Output of a DFT surrogate (not calculations):

In2 S2 Te1 (space group No. 109) by ML-r2SCAN+rVV10 -> widest phonon gap 52 cm-1